Estimates, from a fitted model

ML-estimated band gap [eV]:
Rb9Ti3ZnBr18Cl5: 2.02
P-42_1m Ho2Be2SeO7: 4.94
Yb0.06Pb0.94I2: 2.25
Ama2 SrBaGeS4: 3.45
Ce0.06Gd1.94CuO4: 1.49
Te2Pd3S8: 1.26
Cs0.05K0.95YGeS4: 3.16
Li0.2Na0.8TaF6: 7.18